Compound & Symmetry & Case & Theory & Remark & Result \\
\hline
TiSe2 & R3m & neutral Ti vacancy, Ti-rich & ML-r²SCAN+rVV10 & - & formation enthalpy 5.7 eV \\
CaNb2O4 & Pmm2 & (010) slab & ML-DFT (r2SCAN) & - & valence band maximum below the vacuum level 2.1 eV \\
Mg30ScTlO32 & P4/mmm & - & ML-r²SCAN+U & - & bulk modulus B0 157 GPa \\
AuPb/a-Al2O3 interface & - & - & ML-DFT (r2SCAN) & a learned potential made the glass & unrelaxed work of adhesion 0.3 J/m² \\
Ag2ZnCl4 & Fd-3m & (110) surface & ML-DFT (r2SCAN) & - & valence band maximum below the vacuum level 6.6 eV \\
Hf6Ti6CN & P63/mmc & - & ML-DFT (r2SCAN) & - & electrical resistivity at 300 K 148 μΩ cm \\
Cu2Zn3S4 & P21 & Gd_Zn center & ML-hybrid DFT (HSE06) & further charges may be stable; 4f levels left out & (-/0) charge transition level above the VBM 2.2 eV \\
CsSrUBr6 & P-31c & - & ML-r²SCAN+U+rVV10 & - & predicted bandgap 2.6 eV \\
CdInPS & R3m & Ga on In's site & an ML model of the study of a defect (r²SCAN+rVV10, against HSE06's band edges) & further charges may be stable & energy of formation of the defect with the Fermi energy at the gap centre, in the growth limit that favours it 0.1 eV \\
GaRuSbO6 & P42nm & for T = 300 K & ML-DFT (r2SCAN) & - & lattice contribution to thermal conductivity in the isotopically pure limit 28 W/m-K \\
SrAlGe & P-6m2 & Ge migration by the vacancy mechanism, path: the easiest & ML-r²SCAN on a learned potential's paths & - & diffusion barrier 1.2 eV \\
YIr3Si2 & C2/m & (100) surface & ML-RPBE & - & RPBE Ead(OOH) 2.2 eV \\